Q: What does ML-DFT (PBEsol) give for Sc4Al2N (I4/mmm)?
A: The electrical resistivity at 300 K is 75 μΩ·cm.